Surrogate-model predictions

compound; symmetry; case; method; result
monoclinic HfO2; P21/c; complex of selenium substituting for oxygen and tantalum replacing a hafnium atom; ML-HSE06; charge-neutral pair binding energy 0.4 eV
wurtzite GaN; -; first-neighbour pair formed by the Ag-on-Ga substitution and a single Sc atom replacing Ga; surrogate HSE06; defect-pair binding energy for Ag_Ga(-2) + Sc_Ga(0) → Ag_Ga–Sc_Ga(-2) 0.08 eV
bixbyite In2O3; -; W substituting for In paired with a single C interstitial at nearest-neighbour distance; surrogate HSE06; binding energy (positive if they attract) (between neutral defects) 1.76 eV
monoclinic ZrO2; -; Ti-on-Zr substitution in the first coordination shell of Te occupying one O site; ML-estimated HSE06; defect-pair binding energy for Te_O(0) + Ti_Zr(-2) → Te_O–Ti_Zr(-2) 0.92 eV
diamond; -; nearest-neighbour configuration of interstitial Cr and Sn occupying one C site; estimated HSE06; fixed-charge binding energy for Sn_C(0) + Cr_i(+2) → Sn_C–Cr_i(+2) 0.77 eV
α-Al2O3; -; germanium on the aluminum site next to an I_O substitution; ML-HSE06; energy gain upon Ge_Al(+1) + I_O(+2) → Ge_Al–I_O(+3) -0.63 eV
zinc-blende GaAs; F-43m; Y_Ga substitution beside substitutional Cl on the As sublattice; estimated HSE06; binding energy for Cl_As(+1) + Y_Ga(0) → Cl_As–Y_Ga(+1) 0.52 eV
Hf0.5Zr0.5O2 in hafnia's polar orthorhombic form, with Hf and Zr in alternate (001) planes; -; C on Zr's site next to Ta on Hf's site; surrogate HSE06; binding energy for E_F pinned at the host's own trapped hole's level 0.16 eV
tetragonal SrTiO3; -; nearest-neighbour pair of Ba at a site normally held by Ti and substitutional Ta on the Ti site; ML-HSE06; binding energy with pair and constituents neutral 1.98 eV
β-Si3N4; -; vacancy left by a missing Si atom in the first coordination shell of As at a site normally held by N; ML-predicted HSE06; defect-pair binding energy for As_N(0) + v_Si(0) → As_N–v_Si(0) 6.5 eV
zinc-blende SiGe; F-43m; Ga on Si's site next to interstitial vanadium (V, which isn't a vacancy), an ordered alloy; surrogate HSE06; pairing energy (neutral pair from neutral constituents, energy released on pairing) 1.39 eV
w-AlN; -; I replacing a N atom paired with a N atom at an interstitial site; ML-predicted HSE06; charge-conserving binding energy for I_N(0) + N_i(-3) → I_N–N_i(-3) 1.53 eV
wurtzite BeO; -; Na on Be's site next to P on O's site; ML-HSE06; binding energy for Na_Be(-1) + P_O(0) → Na_Be–P_O(-1) 0.5 eV
4H-SiC; -; extra, interstitial beryllium atom beside bismuth in place of one carbon atom; ML-predicted HSE06; binding energy of the complex formed via Bi_C(-1) + Be_i(0) → Bi_C–Be_i(-1) 0.67 eV
crystalline InGaZnO4, with Ga and Zn ordered in rows; -; Ag occupying one In site and Ba at a site normally held by In side by side; surrogate HSE06; binding energy (positive if they attract) (Ag_In(0) + Ba_In(+1) → Ag_In–Ba_In(+1)) 0.64 eV
beta-Ga2O3; -; single Mn interstitial as a nearest neighbour of S occupying one O site; estimated HSE06; binding energy (positive if they attract) (S_O(0) + Mn_i(+3) → S_O–Mn_i(+3)) 0.03 eV
2H-WSe2; -; first-neighbour pair formed by one F atom in an interstitial position and substitutional Re on the W site; ML-predicted HSE06; complex binding energy for total charge 0 0.35 eV
zinc-blende GaP; -; C at an interstitial site and Hf on the Ga sublattice on neighbouring sites; estimated HSE06; neutral binding energy 1.74 eV
c-BN; -; oxygen atom occupying a nitrogen site paired with scandium at a boron site; ML-HSE06; energy gain upon O_N(0) + Sc_B(0) → O_N–Sc_B(0) 1.62 eV
wurtzite ZnO; -; I_O-Li_i complex; surrogate HSE06; complex binding energy with E_F at mid-gap -0.27 eV
rutile SnO2; -; Co interstitial in the first coordination shell of C at a site normally held by O; ML-estimated HSE06; energy lowering upon pairing, C_O(+2) + Co_i(+1) → C_O–Co_i(+3) -0.09 eV
bulk 2H-MoS2; -; F on S's site next to Zr on Mo's site; ML-HSE06; binding energy (positive if they attract) (F_S(+1) + Zr_Mo(-2) → F_S–Zr_Mo(-1)) 1.56 eV
silicon; -; Be on Si's site next to Sn on Si's site; ML-predicted HSE06; binding energy (positive if they attract) (between neutral defects) 0.57 eV
CuAu-I ordered InGaAs2; P-4m2; complex of tantalum replacing a gallium atom and a chlorine interstitial, an ordered alloy; surrogate HSE06; binding energy (positive if they attract) (Fermi level at the valence band's top) 0.08 eV